Predictions of a model fitted to DFT for materials that may not exist (not first-principles results)

BaSr₃S₂O₂ in #99, (110) surface by ML-DFT-r2SCAN → γ_surf 0.53 J/m²
YZn₃P₃ in #194 by ML-DFT-HSE06 → predicted Eg 0.84 eV
ZnS in P63mc, P on S's site by ML-DFT-HSE06 (remark: further charges may be stable) → transition level ε(+/0) measured from the VBM 0.43 eV
potassium metaphosphate in #14 by ML-DFT-r2SCAN → conduction-band effective mass 0.54 m₀